{"formula": "Ba3Ag2Sn7", "sg": "Cmmm", "xc": "ML-r2SCAN meta-GGA", "plasma frequency ωp [eV]": 3.64}
{"formula": "Rh2FeSb", "sg": "I4/mmm", "xc": "ML-r2SCAN meta-GGA", "plasma frequency ωp [eV]": 5.12}